# Properties predicted by machine learning

With ML-r2SCAN with hybrid band edges, we obtain for amorphous Si2Er2O7 on GaN (remark: a learned potential made the glass; this method failed a lab check; 4f levels left out) a conduction band offset Ec(Si2Er2O7) − Ec(GaN) of 2.81 eV.